Properties predicted by machine learning for known or invented materials (not first-principles results):

When C10H6F4I2N2S (P-1) is calculated with ML-r2SCAN+rVV10, the me* is 4.8 m0.
When P2O5 (C222_1) is calculated with ML-r2SCAN meta-GGA, the me* is 0.57 m0.
We ran ML-r2SCAN+rVV10 on ordered Rb0.75K0.25I (Cmmm) and found that its me* is 0.34 m0.
We ran ML-r2SCAN+rVV10 on Li3YBr6 (C2) and found that its me* is 1.80 m0.
We ran ML-r2SCAN meta-GGA on Ca2Cu(PO4)2 (Pnma) and found that its me* is 14.7 m0.
We ran ML-r2SCAN+rVV10 on FrNaZrBr6 (P-31c) and found that its me* is 11.8 m0.
When CsK2AgBr4 (Cmcm) is calculated with ML-r2SCAN+rVV10, the me* is 0.42 m0.
When Ra3Y2Ho2O9 (P2_1) is calculated with ML-r2SCAN meta-GGA, the me* is 0.53 m0.
We ran ML-r2SCAN meta-GGA on Lu2ZnS4 (Pnma) and found that its me* is 0.65 m0.
When Bi4GeO9 (P2/c) is calculated with ML-r2SCAN meta-GGA, the me* is 1.42 m0.
We ran ML-r2SCAN+rVV10 on RbSrTaS4 (Imm2) and found that its me* is 1.12 m0.
When BaCrSeO6 (C2) is calculated with ML-r2SCAN meta-GGA, the me* is 18.5 m0.